compound; symmetry; system; functional; remark; result
Fm-3m Cu(111) on F-43m BeS(100), fit 2; -; -; ML-r²SCAN+rVV10 with HSE06 band edges; this method failed a lab check; φ_Bp 2.2 eV
La5PdSe4; I4/mmm; -; ML-r²SCAN+rVV10; -; interband contribution to ε_2 at 1.25 eV 9
Ra6ZrSe8; C2; evaluated at temperature T = 300 K; ML-r²SCAN+rVV10; -; heat-capacity-weighted anharmonic linewidth-to-frequency ratio in percent 2.4
Ni3B2As; Pnma; -; ML-PBEsol; -; net magnetic moment μ 0.00 μB/atom